Estimates, from a fitted model

Columns: ML-estimated formation enthalpy [eV/atom]; ML-estimated thermal conductivity κ [W/(m K)]
Ca(GaH4)2, -0.13, 3.22
AlCoI6, -0.53, 0.85
Br10Fe3Pd2, -0.67, 2.44
Br4Ir, -0.32, 1.42
KBiF4, -2.63, 1.03
K2O3Ti, -2.69, 2.32
SrF (space group Im-3m, cubic), -2.82, 27.6
La3Sb11, -0.64, 9.3